Machine-learning estimates, not calculations

* SiC in F-43m, Zr migration by the interstitial mechanism, 3C, charge +1: estimated r²SCAN migration barrier 1.93 eV
* monoclinic hafnia in P2_1/c, N–N defect pair (N_i–N_i): surrogate HSE06 binding energy of the complex for (N_i–N_i)^2+ formed from N_i^1+ + N_i^1+ (positive means attraction) 1.54 eV